Surrogate-model predictions

Formula & Space group & Case & Functional & Result \\
\hline
theta-alumina & - & Al-site Sn complexed with Al-site C & surrogate HSE & binding energy (positive if they attract) (C_Al(-1) + Sn_Al(-1) → C_Al–Sn_Al(-2)) 1.28 eV \\
monoclinic hafnium oxide & P2$_1$/c, monoclinic & Ni interstitial complexed with a Be interstitial & surrogate HSE & binding energy (positive if they attract) (Be_i(0) + Ni_i(0) → Be_i–Ni_i(0)) 0.55 eV \\
alpha-quartz SiO2 & P3221 & B on Si's site next to Ga on O's site & surrogate HSE & binding energy (positive if they attract) (B_Si(-1) + Ga_O(+1) → B_Si–Ga_O(0)) 3.07 eV \\
β-Ga2O3 & C2/m & Mo on Ga's site next to Sr on Ga's site & estimated HSE & binding energy (positive if they attract) (Mo_Ga(+3) + Sr_Ga(-1) → Mo_Ga–Sr_Ga(+2)) 1.25 eV \\